{"formula": "triclinic Al2TiTe5", "sg": "P-1, No. 2", "case": "at 300 K", "xc": "ML-r2SCAN+rVV10", "kL (no isotope scattering) [W m-1 K-1]": 2.38}
{"formula": "tetragonal GaSbO4", "sg": "I-4m2, No. 119", "case": "temperature: 300", "xc": "ML-DFT-r2SCAN", "lattice contribution to the thermal conductivity at room temperature (directional average, single isotope per element, r2SCAN + BTE) [W m-1 K-1]": 19.9}